Neural-network predictions for real and hypothetical materials (not first-principles results):

Q: What does ML-r2SCAN+rVV10 give for Fe(110) on top of Ti-terminated Ti₅Si₃(0001) (Mn5Si3 type) (remark: this method failed a lab check)?
A: The work of separation W_sep is 3.66 J/m^2.

Task: estimate the ML-r2SCAN+rVV10 result for Ni(111) on top of CaTiO₃(100) (orthorhombic perovskite type) (remark: this method failed a lab check).
Answer: work of separation W_sep 1.28 J/m^2

Q: What does ML-r2SCAN+rVV10 give for Rh(111) on top of PbO(001) (litharge type) (remark: this method failed a lab check)?
A: The work of separation W_sep is 1.21 J/m^2.

Task: estimate the ML-r2SCAN+rVV10 result for Li(110) on top of Zr-terminated SrZrO₃(101) (orthorhombic perovskite type) (remark: this method failed a lab check).
Answer: work of separation W_sep 1.20 J/m^2

Q: What does ML-r2SCAN+rVV10 give for Pt₃Sn(111) on top of PbWO₄(001) (scheelite type) (remark: this method failed a lab check)?
A: The work of separation W_sep is 0.63 J/m^2.

Task: estimate the ML-r2SCAN+rVV10 result for Sn(100) on top of MgO(110) (rock salt type) (remark: this method failed a lab check).
Answer: work of separation W_sep 1.03 J/m^2

Task: estimate the ML-r2SCAN+rVV10 result for Pt(001) on top of Na₂O(110) (antifluorite type) (remark: this method failed a lab check).
Answer: work of separation W_sep 1.65 J/m^2

Q: What does ML-r2SCAN+rVV10 give for Pd(111) on Ta-ended TaN(10−12) (tungsten carbide structure) (remark: this method failed a lab check)?
A: The work of separation W_sep is 4.92 J/m^2.

Q: What does ML-r2SCAN+rVV10 give for In(101) on top of YPO₄(100) (zircon type) (remark: this method failed a lab check)?
A: The work of separation W_sep is 0.49 J/m^2.

Q: What does ML-r2SCAN+rVV10 give for V(110) on top of Sr-terminated SrHfO₃(010) (orthorhombic perovskite type) (remark: this method failed a lab check)?
A: The work of separation W_sep is 1.43 J/m^2.

Task: estimate the ML-r2SCAN+rVV10 result for Al(001) on top of LiYF₄(101) (scheelite type) (remark: this method failed a lab check).
Answer: work of separation W_sep 0.34 J/m^2

Q: What does ML-r2SCAN+rVV10 give for Cd(0001) on top of Mo-terminated Mo₃Si(001) (A15 type) (remark: this method failed a lab check)?
A: The work of separation W_sep is 2.20 J/m^2.

Q: What does ML-r2SCAN+rVV10 give for Ce(001) on WSi2(110) (molybdenum disilicide structure) (remark: this method failed a lab check)?
A: The work of separation W_sep is 3.28 J/m^2.

Q: What does ML-r2SCAN+rVV10 give for Cu₃Au(111) on top of Si-terminated CoSi(111) (FeSi type) (remark: this method failed a lab check)?
A: The work of separation W_sep is 2.91 J/m^2.

Task: estimate the ML-r2SCAN+rVV10 result for Os(0001) on YSi(010) (CrB structure) (remark: this method failed a lab check).
Answer: work of separation W_sep 3.11 J/m^2

Q: What does ML-r2SCAN+rVV10 give for Co(0001) on top of Ti-terminated Ti₃AlC₂(0001) (312 MAX type) (remark: this method failed a lab check)?
A: The work of separation W_sep is 4.92 J/m^2.

Q: What does ML-r2SCAN+rVV10 give for La(001) on top of LiCl(001) (rock salt type) (remark: this method failed a lab check)?
A: The work of separation W_sep is 0.39 J/m^2.

Q: What does ML-r2SCAN+rVV10 give for CoAl(110) on top of Mo₅Si₃(101) (W5Si3 type) (remark: this method failed a lab check)?
A: The work of separation W_sep is 3.94 J/m^2.

Q: What does ML-r2SCAN+rVV10 give for Ta(110) on V-ended V3Si(111) (A15 structure) (remark: this method failed a lab check)?
A: The work of separation W_sep is 4.57 J/m^2.

Q: What does ML-r2SCAN+rVV10 give for V(110) on top of O-terminated PdCoO₂(0001) (delafossite type) (remark: this method failed a lab check)?
A: The work of separation W_sep is 5.44 J/m^2.

Q: What does ML-r2SCAN+rVV10 give for Ni(001) on top of Ta-terminated Ta₂N(101̄1) (ε-Fe2N type) (remark: this method failed a lab check)?
A: The work of separation W_sep is 5.14 J/m^2.

Q: What does ML-r2SCAN+rVV10 give for Re(0001) on top of MgWO₄(1̄11) (wolframite type) (remark: this method failed a lab check)?
A: The work of separation W_sep is 1.34 J/m^2.

Task: estimate the ML-r2SCAN+rVV10 result for Ir(001) on top of NbB(111) (CrB type) (remark: this method failed a lab check).
Answer: work of separation W_sep 5.62 J/m^2

Q: What does ML-r2SCAN+rVV10 give for CuPd(110) on TaN-ended TaN(0001) (ε-TaN structure) (remark: this method failed a lab check)?
A: The work of separation W_sep is 2.38 J/m^2.

Q: What does ML-r2SCAN+rVV10 give for Bi(0001) on top of KBr(001) (rock salt type) (remark: this method failed a lab check)?
A: The work of separation W_sep is 0.20 J/m^2.

Task: estimate the ML-r2SCAN+rVV10 result for La(111) on top of AlPO₄(101̄2) (berlinite type) (remark: this method failed a lab check).
Answer: work of separation W_sep 1.37 J/m^2

Q: What does ML-r2SCAN+rVV10 give for Pt(001) on top of MgCO₃(101̄4) (calcite type) (remark: this method failed a lab check)?
A: The work of separation W_sep is 0.61 J/m^2.

Q: What does ML-r2SCAN+rVV10 give for Ga(010) on top of MoB(112) (α-MoB type) (remark: this method failed a lab check)?
A: The work of separation W_sep is 2.65 J/m^2.

Task: estimate the ML-r2SCAN+rVV10 result for Ni(001) on top of TiB(210) (FeB type) (remark: this method failed a lab check).
Answer: work of separation W_sep 4.81 J/m^2

Task: estimate the ML-r2SCAN+rVV10 result for Pd(001) on TiSi2(001) (C49 structure) (remark: this method failed a lab check).
Answer: work of separation W_sep 4.74 J/m^2

Task: estimate the ML-r2SCAN+rVV10 result for Hf(0001) on top of ScB₂(101̄1) (aluminium diboride type) (remark: this method failed a lab check).
Answer: work of separation W_sep 3.75 J/m^2

Q: What does ML-r2SCAN+rVV10 give for Cr(110) on top of PtCoO₂(011̄2) (delafossite type) (remark: this method failed a lab check)?
A: The work of separation W_sep is 3.60 J/m^2.